Task: estimate the ML-DFT (r2SCAN) result for PbPd(PO₄)₂ [C2/c] (at 300 K).
Answer: isotopically pure lattice thermal conductivity 1.78 W m-1 K-1

Task: estimate the ML-DFT (r2SCAN) result for SiAsSe glass (atomic ratio Si:As:Se = 44:10:46) (remark: a learned potential made the glass).
Answer: static relative permittivity ε_r 8.1